Predictions of a model fitted to DFT for known or invented materials.

ML-r2SCAN run on Ca2Ag2ZnO2S2 (Cmce) finished: C12 = 58 GPa
ML-r2SCAN run on Sr2MgPt2Al (Ibam) finished: C12 = 38 GPa
ML-r2SCAN+rVV10 and r2SCAN run on CaAs2F12 (C2) finished: C12 = 13 GPa
ML-r2SCAN run on TiTa4Nb5 (P4/mmm) finished: C12 = 143 GPa
ML-r2SCAN run on Y3Zn4Ga7 (C2/m) finished: C12 = 54 GPa
ML-r2SCAN run on Al2In2GaP2F10 (P4/mmm) finished: C12 = 43 GPa
ML-r2SCAN run on YMgAgAl (F-43m) finished: C12 = 57 GPa
ML-r2SCAN run on Ag2SiS3 (Fdd2) finished: C12 = 45 GPa